Machine-learning estimates, not calculations

Compound  Theory  Separation work [J/m²]
cubic GeTe(110) on top of rock-salt KI(110)  ML-predicted r2SCAN+rVV10  0.3